Learned estimates of DFT results for possibly hypothetical materials (not calculations).

At the ML-DFT (r2SCAN) level, paired Hf-on-Ga and Ga-on-Hf antisites in Co2 Ga1 Hf1 (Fm-3m, no. 225) (charge: 0) shows a defect formation energy E_form of a closely spaced antisite pair of 2.15 eV.

According to ML-DFT (r2SCAN), paired Nb-on-Ca and Ca-on-Nb antisites in Ca1 Nb2 O6 (P21/c, no. 14) (charge: 0) has a defect formation energy E_form of a closely spaced antisite pair of 3.08 eV.

At the ML-DFT (r2SCAN) level, paired Hf-on-Na and Na-on-Hf antisites in Hf6 N8 Na1 Rh2 Sr8 (Pmmm, no. 47) (charge: 0) shows a defect formation energy E_form of a closely spaced antisite pair of 2.74 eV.

According to ML-DFT (r2SCAN), paired Na-on-Hg and Hg-on-Na antisites in Hg1 Na2 Sn1 (P4/nmm, no. 129) (charge: 0) has a defect formation energy E_form of a closely spaced antisite pair of 0.59 eV.

At the ML-r2SCAN+U level, paired Bi-on-V and V-on-Bi antisites in Bi3 O7 V1 (P21, no. 4) (charge: 0) shows a defect formation energy E_form of a closely spaced antisite pair of 1.87 eV.

At the ML-DFT (r2SCAN) level, paired La-on-Co and Co-on-La antisites in Ag1 Co1 La4 (C2/c, no. 15) (charge: 0) shows a defect formation energy E_form of a closely spaced antisite pair of 2.02 eV.

According to ML-DFT (r2SCAN), Ni and Ge on each other's sites in NiGe (P6/mmm) (charge: 0) has a defect formation energy E_form of a closely spaced antisite pair of 2.37 eV.

At the ML-DFT (r2SCAN) level, paired Ag-on-Ca and Ca-on-Ag antisites in Ag2 Al3 Ca2 Ga1 O8 (Amm2, no. 38) (charge: 0) shows a defect formation energy E_form of a closely spaced antisite pair of 2.19 eV.

At the ML-DFT (r2SCAN) level, paired Li-on-U and U-on-Li antisites in Li3 Mn2 S6 U1 (C2/m, no. 12) (charge: 0) shows a defect formation energy E_form of a closely spaced antisite pair of 1.31 eV.

According to ML-r2SCAN+U, paired Pd-on-V and V-on-Pd antisites in O3 Pd1 V1 (R-3, no. 148) (charge: 0) has a defect formation energy E_form of a closely spaced antisite pair of 1.68 eV.

At the ML-r2SCAN+U level, paired Ni-on-Pt and Pt-on-Ni antisites in Ni1 O2 Pt1 (R-3m, no. 166) (charge: 0) shows a defect formation energy E_form of a closely spaced antisite pair of 1.35 eV.

According to ML-DFT (r2SCAN), Pt and Zn on each other's sites in Pt3Zn (Cmce) (charge: 0) has a defect formation energy E_form of a closely spaced antisite pair of 0.56 eV.

At the ML-r2SCAN+rVV10 level, paired Ca-on-In and In-on-Ca antisites in As2 Ca1 In2 (P63/mmc, no. 194) (charge: 0) shows a defect formation energy E_form of a closely spaced antisite pair of 2.07 eV.

According to ML-DFT (r2SCAN), Ra and Ca on each other's sites in Ra2CaMoO6 (Fm-3m) (charge: 0) has a defect formation energy E_form of a closely spaced antisite pair of 3.21 eV.

According to ML-r2SCAN+U, paired Ba-on-Ni and Ni-on-Ba antisites in Ba2 Mo1 Ni1 O6 (P-1, no. 2) (charge: 0) has a defect formation energy E_form of a closely spaced antisite pair of 5.02 eV.

According to ML-DFT (r2SCAN), paired Ca-on-Zn and Zn-on-Ca antisites in Ca1 Sb2 Zn2 (P-3m1, no. 164) (charge: 0) has a defect formation energy E_form of a closely spaced antisite pair of 2.15 eV.